# Learned estimates of DFT results for real and hypothetical materials

At the ML-r2SCAN+rVV10 level, amorphous Al73Fe11Si9Ge7 oxide (remark: a learned potential made the glass) shows a Young modulus of 138 GPa.

According to ML-B3LYP, the cadmium zinc sulfide CdZn<sub>2</sub>S<sub>3</sub> (Cmc2<sub>1</sub>) has a formation energy of -0.9 eV per atom.

At the ML-r2SCAN+rVV10 level, the Ti<sub>2</sub>CCl<sub>2</sub>–ML SnSe<sub>2</sub> interface shows an unrelaxed W<sub>sep</sub> of 0.2 J m-2.

At the ML-DFT (r2SCAN) level, the (101) surface of Ru4PbSb3 (P42/mcm) shows a specific surface energy of 1.0 J m-2.

At the ML-hybrid DFT (HSE06) level, alpha-MnC₂O₄·2H₂O shows an ion-clamped dielectric constant of 2.4.

According to ML-r2SCAN+rVV10, SrHfGeSbAs3S (R3m) has a formation energy of -0.9 eV per atom.

According to ML-hybrid DFT (HSE06), SbSO<sub>4</sub> (I-4) has an estimated VBM–CBM gap of 4.4 eV.

According to ML-r2SCAN+rVV10 with HSE06 band edges, O on Te's site in Y2Mn3Te3O18 (R32) (in the growth that favours it most) (remark: further charges may be stable) has a formation energy ΔE<sub>f</sub> with the Fermi level at the center of the bandgap of 7.3 eV.

At the ML-DFT (r2SCAN) level, Na<sub>5</sub>BO<sub>4</sub> (I222) shows a K<sub>0</sub> of 58 GPa.

According to ML-DFT (PBEsol), NdY<sub>12</sub>Mn<sub>12</sub>Fe<sub>4</sub>Pd<sub>2</sub> (P6<sub>3</sub>/mmc) has a formation energy of 0.0 eV per atom.

At the ML-r2SCAN+rVV10 with HSE06 band edges level, NiAl(110) on BaO(001) (rock salt structure) shows an electron injection barrier of 0.8 eV.

At the ML-DFT (r2SCAN) level, amorphous Si17Ge10Se73 (remark: a learned potential made the glass) shows a static dielectric constant ε<sub>0</sub> of 6.5.